# Output of a DFT surrogate for materials that may not exist

According to ML-GW (G0W0@r2SCAN), Y2Sc3WN7 [P21/c] has a predicted band gap of 1.51 eV. According to ML-GW (G0W0@r2SCAN), CuFeTeS [I-42d] has a predicted band gap of 0.58 eV. At the ML-HSE06 hybrid DFT level, ScCsP$_{2}$Se$_{6}$ [P-1] shows a predicted band gap of 2.60 eV. According to ML-HSE06 hybrid DFT, Rb6PdGe4Cl24 [Cm] has a predicted band gap of 2.92 eV. At the ML-HSE06 hybrid DFT level, ZnSrF$_{4}$ [P2$_{1}$/c] shows a predicted band gap of 7.17 eV. According to ML-HSE06 hybrid DFT, BiMg$_{4}$Y$_{4}$K$_{8}$Sb$_{3}$As$_{4}$ [Pm] has a predicted band gap of 0.76 eV. According to ML-HSE06 hybrid DFT, FeIrP$_{4}$ [P2$_{1}$2$_{1}$2] has a predicted band gap of 1.08 eV. At the ML-HSE06 hybrid DFT level, Ni$_{2}$Pt$_{3}$VP$_{6}$O$_{24}$ [P1] shows a predicted band gap of 2.11 eV.